According to ML-r2SCAN, Li₂IrIn (F4̄3m, cubic) has a color coordinate L* of 85.